Approximate values from a learned model for materials that may not exist (not calculations):

ML-r2SCAN gives Al2 In7 P2 Sc11 Sn4 [P$\bar{6}$2m] a states at the Fermi level of 0.53 per eV per atom.
ML-r2SCAN predicts that BaCa2Sr [I4/mmm] has a states at the Fermi level of 1.0 per eV per atom.
ML-r2SCAN+rVV10 predicts that Ga5 Mg15 Rh4 Sb8 [Pnma] has a states at the Fermi level of 0.15 per eV per atom.
ML-r2SCAN gives CaSi2Ga [Pmmm] a states at the Fermi level of 0.28 per eV per atom.
ML-r2SCAN gives Al1 Ga6 Ti3 [P2$_1$] a states at the Fermi level of 0.38 per eV per atom.
ML-r2SCAN gives Al1 Ni1 Pr1 Zn1 [R3m] a states at the Fermi level of 0.67 per eV per atom.
ML-r2SCAN gives Al4 Ni5 W1 [P4/mmm] a states at the Fermi level of 0.50 per eV per atom.
ML-r2SCAN+rVV10 predicts that Ti6V9Cr8Ir12O10 [R3m] has a states at the Fermi level of 0.39 per eV per atom.
ML-r2SCAN predicts that Ga16 Nb2 Ni3 Sc3 [R3m] has a states at the Fermi level of 0.28 per eV per atom.
ML-r2SCAN predicts that Ba1 Mn3 Rh3 Sb2 [P2$_1$/m] has a states at the Fermi level of 0.40 per eV per atom.
ML-r2SCAN+rVV10 predicts that La3PTe2 [C2/c] has a states at the Fermi level of 0.48 per eV per atom.
ML-r2SCAN predicts that Ga2 Nb8 Ni4 Re1 Y1 [Pm] has a states at the Fermi level of 0.8 per eV per atom.
ML-r2SCAN predicts that Au4 Cu1 Zn5 [P4/mmm] has a states at the Fermi level of 0.23 per eV per atom.
ML-r2SCAN gives Ca6 S1 Se2 Y3 [C2/m] a states at the Fermi level of 0.51 per eV per atom.
ML-r2SCAN+rVV10 predicts that As2 Bi1 La1 [P4/mmm] has a states at the Fermi level of 0.46 per eV per atom.
ML-r2SCAN gives Ac3Hf2Sc6Cd2In11 [R3] a states at the Fermi level of 0.66 per eV per atom.
ML-r2SCAN gives CrRh4 [C2/c] a states at the Fermi level of 1.1 per eV per atom.
ML-r2SCAN predicts that Mo1 Pt3 [I4/mmm] has a states at the Fermi level of 0.7 per eV per atom.
ML-r2SCAN gives Pd2 Pt1 Rh1 [P4mm] a states at the Fermi level of 1.2 per eV per atom.
ML-r2SCAN predicts that Au1 Cu3 Ge8 [R$\bar{3}$] has a states at the Fermi level of 0.32 per eV per atom.
ML-r2SCAN gives Co1 Cr1 V1 [Cmcm] a states at the Fermi level of 0.7 per eV per atom.
ML-r2SCAN predicts that Zn3Ni2Ga [Fd-3m] has a states at the Fermi level of 0.36 per eV per atom.
ML-r2SCAN predicts that Ag4 Ca1 Y1 [Cmmm] has a states at the Fermi level of 0.47 per eV per atom.
ML-r2SCAN predicts that Ir3 Si1 Zn2 [R$\bar{3}$m] has a states at the Fermi level of 0.46 per eV per atom.